Properties predicted by machine learning.

Task: estimate the ML-DFT (r2SCAN) result for Sn$_{7}$Au$_{11}$In$_{2}$ [Pmm2, orthorhombic].
Answer: shear elastic modulus 18.8 GPa

Task: estimate the ML-r²SCAN+rVV10 result for glassy 45.4GeO$_{2}$–36.8ZnO–8.1Ga$_{2}$O$_{3}$–9.7WO$_{3}$ (mol%) (remark: a learned potential made the glass).
Answer: formation energy per atom (E$_{form}$) -1.79 eV per atom

Q: What does ML-r²SCAN with HSE06 band edges give for a ScRh contact on GaN(0001) (remark: this method failed a lab check)?
A: The n-SBH is 0.71 eV.

Q: What does ML-r²SCAN with HSE06 band edges give for a TaCr$_{2}$ contact on ZnO(0001) (remark: this method failed a lab check)?
A: The n-SBH is -0.60 eV.

Q: What does ML-DFT (r2SCAN) give for the (10-1) surface of SnSO4 [P21/c]?
A: The ionisation energy is 7.08 eV.

Task: estimate the ML-DFT (r2SCAN) result for a neutral Mg vacancy defect in CuMg$_{2}$(PO$_{4}$)$_{2}$ [P-1, triclinic] (at the Mg-rich extreme).
Answer: formation energy 9.53 eV

Task: estimate the ML-hybrid DFT (HSE06) result for amorphous Ta57Si30Sc13 oxide (remark: a learned potential made the glass).
Answer: predicted E$_{g}$ (with band tails) 4.89 eV

Q: What does ML-hybrid DFT (HSE06) give for the (110) facet of In$_{20}$Te$_{6}$Se$_{9}$S$_{15}$ [Pmc2$_{1}$, orthorhombic] (from the bulk band edges)?
A: The ionisation energy is 6.31 eV.

Q: What does ML-DFT (r2SCAN) give for amorphous Al70Ni26Y4 oxide (remark: a learned potential made the glass)?
A: The static k value is 9.9.

Task: estimate the ML-DFT (r2SCAN) result for SrLaTiTaO7 [Imma].
Answer: predicted energy band gap 2.90 eV

Task: estimate the ML-r²SCAN+rVV10 result for a Bi(0001)/Zr-terminated SrZrO$_{3}$(101) stack (remark: this method failed a lab check).
Answer: ideal work of separation (W$_{sep}$) 0.43 J/m^2

Task: estimate the ML-DFT (r2SCAN) result for an amorphous SiO$_{2}$/HfO$_{2}$ stack with an oxide layer whose cations are 75% tungsten and 25% barium (remark: a learned potential made the glass; this method failed a lab check; the HfO2 is largely crystalline).
Answer: threshold-voltage change (ΔV$_{TH}$) -0.631 V

Task: estimate the ML-DFT (r2SCAN) result for a HfAl$_{3}$ contact on 3C-SiC(110).
Answer: specific interface energy γ$_{i}$ 2.34 J/m^2

Task: estimate the ML-DFT (r2SCAN) result for HfMnCo [Ima2].
Answer: predicted energy band gap 0.00 eV

Q: What does ML-DFT (r2SCAN) give for the (10-1) facet of SrAsP$_{2}$ [C2/m, monoclinic]?
A: The E$_{surf}$ is 0.55 J/m^2.

Task: estimate the ML-hybrid DFT (HSE06) result for Ca$_{15}$PoS$_{14}$ [P6$_{3}$/mmc, hexagonal].
Answer: predicted energy band gap 1.85 eV

Q: What does ML-DFT (r2SCAN) give for the (032) facet of MgB$_{2}$O$_{4}$ [Pccn, orthorhombic]?
A: The ionisation energy is 6.91 eV.

Task: estimate the ML-DFT (r2SCAN) result for Ti$_{4}$PSi [Imma, orthorhombic].
Answer: compression modulus 147 GPa

Q: What does ML-r²SCAN+rVV10 with HSE06 band edges give for a Cd(0001)/HfSiO$_{4}$(101) stack?
A: The n-SBH is 3.31 eV.

Q: What does ML-r²SCAN+rVV10 give for a film of Nb$_{3}$B$_{2}$(110) on Cu$_{2}$HgSiS$_{4}$(110) (remark: this method failed a lab check)?
A: The separation work is 2.78 J/m^2.

Q: What does ML-HSEsol give for La$_{3}$BeAlS$_{7}$ [P6$_{3}$, hexagonal]?
A: The total (electronic + ionic) dielectric constant is 15.9.

Q: What does ML-HSE06+SOC give for In0.5Ga0.5As/In0.25Al0.6875Ga0.0625As on InP(110) (remark: this method failed a lab check)?
A: The CBO (In$_{0.25}$Al$_{0.6875}$Ga$_{0.0625}$As − In$_{0.5}$Ga$_{0.5}$As) is 0.68 eV.

Task: estimate the ML-r²SCAN with HSE06's shift result for amorphous B32Ge24Te28Se16 (remark: a learned potential made the glass; this method failed a lab check).
Answer: predicted Tauc gap 1.05 eV

Q: What does ML-DFT (r2SCAN) give for MgTiSiRh$_{5}$C$_{2}$ [Pnnm, orthorhombic]?
A: The plasma frequency is 3.14 eV.